Machine-learning estimates, not calculations

monoclinic HfO2, silicon on the oxygen site beside a lanthanum atom occupying a hafnium site
functional: ML-estimated HSE06
complex binding energy, La_Hf(-1) + Si_O(-1) → La_Hf–Si_O(-2): 0.24 eV

3C-SiC, S at a C site next to S on the C site
functional: surrogate HSE06
binding energy of the pair in charge state +4: -1.85 eV